Estimates, from a fitted model

# ML-estimated electrical resistivity [μΩ cm]
La0.05Ce0.95As2: 250
TmRh2B2Si: 71
Co2BAl: 21
Sn<sub>13</sub>Ir<sub>4</sub>Ce<sub>3</sub>: 90
Mg0.03Cu2.97Sn: 9
HoFe2Si2 (holmium iron silicide): 90
Ni<sub>6</sub>Ba<sub>11</sub>O<sub>3</sub>: 150
monoclinic Si<sub>2</sub>Ti<sub>7</sub>O<sub>6</sub> (C2/m): 130
HfZrCrNbC4: 130
rhombohedral RhCoN<sub>2</sub> (R-3m): 55
Ge<sub>0.1</sub>Cu<sub>0.9</sub>: 9
ErPdAs: 200
Al<sub>2</sub>Fe<sub>13</sub>Nd<sub>3</sub>: 90
GaPdNi: 28
LuIr$_{4}$P$_{2}$: 120
CaOs4As12: 732
tetragonal NiBRu (I4/mcm): 56
VSi: 58
YbSbPt<sub>2</sub>: 61
EuFe5: 59